{"formula": "Fe (110) on top of orthorhombic perovskite-structured YAlO₃ (001)", "xc": "ML-r2SCAN+rVV10", "remark": "this method failed a lab check", "W_sep [J/m2]": 1.9}